These calculated values have been blurred a little, so none is exact.

Based on approximate HSE, the transition level above valence band (0/-1) for Si on the Hf site adjacent to Al at the Si position (SiHf–AlSi) in HfSiO$_4$ (hafnium silicate) (I4$_1$/amd, No. 141) (remark: Al_Si–Si_Hf can rearrange into a lower defect) is estimated at about 0.50 eV.
The approximate r²SCAN segregation energy (from the interior of InP) for F_i at the In$_{0.5}$Ga$_{0.5}$As/InP(001) heterointerface (0.72×10¹⁴ atoms/cm²) is about -0.14 eV.
For interstitial copper at the interface of Si$_{0.5}$Ge$_{0.5}$ grown on (110)-oriented silicon (1.19×10¹⁴ atoms/cm²) (remark: the alloy is an ordered stand-in), we find the approximate HSE segregation energy (from the interior of Si) to be about 0.09 eV.
The approximate r2SCAN (VASP, relaxed, k points: 4, spin orbit: False) result for the shift of the electron barrier of As_Si at the a-Pt$_{0.50}$Si$_{0.50}$/Si contact (plane 4, site 1, 4 Si neighbours, sample 3) is -0.9 eV.
Based on approximate HSE, the segregation energy (from the interior of Si) for Sn in place of Ge or Si at the interface of Si0.75Ge0.25 on Si(110) (1.19×10¹⁴ per cm²) (remark: the alloy is an ordered stand-in) is estimated at 0.03 eV.
